Machine-learning estimates, not calculations

The N_Si-K_i complex in diamond cubic Si (Fd-3m) was studied in estimated HSE06 (remark: shallow levels aren't counted), where its transition level below conduction band (+1/0) equals 1 eV.
Within ML-predicted HSE06, Fe on Hf's site next to W on Hf's site in monoclinic HfO2 (P21/c) (remark: shallow levels aren't counted) is found to have a +2/+1 thermodynamic level below the CBM of 5.01 eV.